Surrogate-model predictions

* alpha-quartz silicon(IV) oxide (space group P3_221, trigonal), Zr-for-Si substitution neighboring a Zn-for-Si substitution: ML-predicted HSE06 (remark: shallow levels aren't counted) transition level ε(-1/-2) measured from the VBM 3.1 eV